Approximate values from a learned model.

Calculations on C8H8O14P2Zn4 (space group P21/c, No. 14) with ML-r²SCAN+SOC yield a conduction spin splitting coefficient α of 0.0000 eV Å.